formula; space group; method; ρλ [×10⁻¹⁶ Ω m²]
triclinic SrZrZn17; #2; ML-r2SCAN meta-GGA; 22.0
tetragonal MgScIn4Ge6Pt4; #123; ML-r2SCAN meta-GGA; 19.5